# ML estimates for known or invented materials

We ran ML-r²SCAN on a learned potential's paths on Cr diffusion via vacancies in CrMoO6 [P21/m, No. 11] (ion charge: 3, path: the easiest) and found that its activation barrier for hopping is 1.99 eV. When Mg migration by the vacancy mechanism in Y6MgZn5 [Immm] (path: the easiest) is calculated with ML-r²SCAN on a learned potential's paths, the activation barrier for hopping is 1.21 eV.